Output of a DFT surrogate for real and hypothetical materials.

Calculations on PdNiBe3Ti [F-43m, no. 216] with ML-r2SCAN yield a plasma frequency of 2.48 eV.
Calculations on Mo2Ta [I4/mmm, no. 139] with ML-r2SCAN yield a plasma frequency of 6.93 eV.
With ML-r2SCAN, we obtain for Hf3Ti4As4 [Immm] a plasma frequency of 2.78 eV.
Calculations on Pd8AuSb2 [C2/m] with ML-r2SCAN yield a plasma frequency of 4.45 eV.
With ML-r2SCAN, we obtain for Nb8Ag7O24 [Pm, no. 6] a plasma frequency of 0.65 eV.
With ML-r2SCAN, we obtain for InAu2Hf2 [P4/mbm, no. 127] a plasma frequency of 3.32 eV.
Calculations on IrPdSb2 [P-3m1, no. 164] with ML-r2SCAN yield a plasma frequency of 6.19 eV.
With ML-r2SCAN, we obtain for InAu3Ba6 [P21/m, no. 11] a plasma frequency of 1.41 eV.
With ML-r2SCAN, we obtain for In3CuLa3 [C2/m, no. 12] a plasma frequency of 1.91 eV.
Calculations on ZnSc6S4 [Cmcm] with ML-r2SCAN yield a plasma frequency of 2.48 eV.
Calculations on Ni2V14Mg6Y3La15 [I4/mmm, no. 139] with ML-r2SCAN yield a plasma frequency of 1.73 eV.
Calculations on BaBi3Sb3Au4 [P1, no. 1] with ML-r2SCAN+rVV10, from the Fermi surface yield a mean plasma frequency of 2.85 eV.
Calculations on Ag28Al7Mg3Ca3 [P2/m, no. 10] with ML-r2SCAN yield a plasma frequency of 4.74 eV.
Calculations on La4CuNi9Ir2O8 [P-6] with ML-r2SCAN yield a plasma frequency of 1.66 eV.
Calculations on SnCu3Mg2La3 [Amm2, no. 38] with ML-r2SCAN yield a plasma frequency of 2.54 eV.
Calculations on Mn3Nb2Ta [P4/mmm, no. 123] with ML-r2SCAN yield a plasma frequency of 4.53 eV.
With ML-r2SCAN, we obtain for ScSr3Ba4 [C2/m, no. 12] a plasma frequency of 1.36 eV.
With ML-r2SCAN+rVV10, we obtain for BiSn2Ga2 [P-3m1, no. 164] a plasma frequency of 7.88 eV.
Calculations on Hf3Ta6B3Pd6W2 [P3m1, no. 156] with ML-r2SCAN, from the Fermi surface yield a mean plasma frequency of 2.60 eV.
Calculations on Au2Sn4Ba12N [P312, no. 149] with ML-r2SCAN yield a plasma frequency of 0.91 eV.
With ML-r2SCAN, we obtain for AlTi8 [Cmcm, no. 63] a plasma frequency of 2.06 eV.
Calculations on VNi5Zn2 [I4/mmm] with ML-r2SCAN yield a plasma frequency of 2.87 eV.
With ML-r2SCAN, we obtain for In5Hf2Mg [Pbam, no. 55] a plasma frequency of 4.84 eV.
With ML-r2SCAN, we obtain for OsTiP [Pnma, no. 62] a plasma frequency of 2.78 eV.